Crystal; Space group; Functional; low-frequency dielectric constant
monoclinic LiYSiO₄; P2₁/c; ML-HSE06; 9
monoclinic RbBSe₂; C2/m; ML-r2SCAN and r2SCAN+rVV10; 6.4
trigonal Rb₂Nd₄Hf₃Sc₄H₂O₁₈; P3m1; ML-r2SCAN; 19
VGa2CoHgSe5; P1; ML-r2SCAN and r2SCAN+rVV10; 14
tetragonal Rb₄SrCaSn₂C₂O₁₂; I4̄; ML-r2SCAN; 9
AlGeO3; C2/m; ML-PBE0; 8
triclinic Bi₂Ge₂O₇; P1; ML-r2SCAN; 24
CaSb6O4(PO4)4; P-1; ML-r2SCAN; 17
orthorhombic samarium chromite; -; ML-r2SCAN+U and HSE06; 16
monoclinic Sr₂LiGa₆HgO₁₂; C2/c; ML-r2SCAN0; 11
monoclinic Tb₅O₄(SeO₃)₂Y₃; C2/m; ML-r2SCAN; 16
trigonal Ba₁₂NbV₇S₂₀N₈; P3; ML-r2SCANh; 12
Sr4SiAs4; P42/nmc; ML-r2SCAN and r2SCAN+rVV10; 15
triclinic MgCuO₃; P1̄; ML-r2SCAN+U and HSE06; 10
hexagonal CoMn₃O₈; P6₃mc; ML-r2SCAN, with HSE06's ε∞; 14
triclinic Li₅PaO₅; P1; ML-r2SCANh; 12
tetragonal Ga₄SnSb₂Po; I4̄2m; ML-r2SCAN and r2SCAN+rVV10; 19
tetragonal LaPaO₄; P4/mmm; ML-r2SCAN; 25
monoclinic Zn₂VClO₇; Pc; ML-r2SCAN; 10
orthorhombic MgZrN₂; Pnma; ML-r2SCAN; 21
orthorhombic CuCoSeO₄; Cmcm; ML-r2SCAN; 12
rhombohedral SrCa₂V₂O₈; R3̄; ML-r2SCAN+U, with HSE06's ε∞; 16
rhombohedral Ag₃TlF₆; R3̄c; ML-r2SCAN; 10
orthorhombic MgZnP₄; C222₁; ML-HSEsol; 10